About these data: all values are estimated by a machine-learned model of the named method and are neither calculated nor measured. Some random noise has been added.

Result for P on S's site next to interstitial N in 2H-MoS2 (P63/mmc), ML-estimated HSE06 hybrid DFT level, pair binding energy (neutral pair from neutral constituents, > 0 is attractive): 1.93 eV.
If you need the complex binding energy (neutral pair from neutral constituents, energy cost of separating the pair) for As on Se's site next to interstitial Na in zinc-blende ZnSe (F-43m), ML-estimated HSE06 hybrid DFT gives 2.0 eV.
For reference, the ML-estimated HSE06 hybrid DFT E<sub>b</sub> (energy released on pairing) for neutral pair from neutral constituents for a vacancy of B next to interstitial F in h-BN (P63/mmc) is about 3.50 eV.
For N on O's site next to Ni on Ti's site in anatase TiO2 (I41/amd), we find the ML-estimated HSE06 hybrid DFT pairing energy for neutral pair from neutral constituents (isolated defects minus complex) to be 0.51 eV.
We consider a complex of substitutional gold on the zinc site and an interstitial sodium atom in zincblende zinc sulfide (F-43m, #216), for which the ML-estimated HSE06 hybrid DFT binding energy (positive if they attract) (between neutral defects) is 4.0 eV.
For the binding energy (positive if they attract) (between neutral defects) for the vacancy–magnesium complex (V_Si–Mg_Zr) in zirconium(IV) silicate (I41/amd, No. 141), the ML-estimated HSE06 hybrid DFT value is 2.6 eV.
The predicted E_bind (energy cost of separating the pair) for neutral pair from neutral constituents for a nearest-neighbor As(Si)–P(O) pair in alpha-quartz SiO₂ (P3₂21), using ML-estimated HSE06 hybrid DFT, is 4.7 eV.
Q: What is the ML-estimated HSE06 hybrid DFT binding energy (positive if they attract) (between neutral defects) for Br on O's site next to Te on O's site in ZrSiO4 (I41/amd)? A: -0.33 eV.
The table lists the ML-estimated HSE06 hybrid DFT complex binding energy (neutral defects, energy released on pairing) for the Ag_Ga–C_i pair in beta-gallium oxide as 2.4 eV.
ML-estimated HSE06 hybrid DFT | In on Ge's site next to interstitial Mn in alpha-quartz GeO2 (P3121) | binding energy (positive if they attract) (between neutral defects) | 5.38 eV
ML-estimated HSE06 hybrid DFT predicts the binding energy (positive if they attract) (between neutral defects) for a complex of Ca replacing Ti and Al at an interstitial site (Ca(Ti)–Al(i)) in rutile titanium dioxide (No. 136) to be about 4.7 eV.
Method: ML-estimated HSE06 hybrid DFT; property: binding energy (positive if they attract) (between neutral defects); structure: an Ag–Se defect pair (Ag_i–Se_N) in c-boron nitride; value: 0.6 eV.
According to ML-estimated HSE06 hybrid DFT, the binding energy (positive if they attract) (between neutral defects) for Mn on Ti's site next to Ta on Ti's site in anatase TiO2 (I41/amd) equals 2.39 eV.
Modelling Cd_Zr–Vac_O in ordered Hf0.5Zr0.5O2 (No. 7, an ordered alloy) with ML-estimated HSE06 hybrid DFT, one finds that the binding energy (positive if they attract) (between neutral defects) is 5.95 eV.
